Estimated by a model fitted to DFT

ML-estimated r²SCAN+rVV10 predicts that a P2₁ Te₂O₅(100)/P4₂/nmc HfO₂(100) junction has an interface separation energy of 1.14 J m-2. ML-estimated r²SCAN+rVV10 gives the Ag(111)/NbSi₂(112̄1) (C40 type) interface (remark: this method has passed no lab check, and failed one on pairs that react) a work of interfacial separation per unit area of 2.21 J m-2.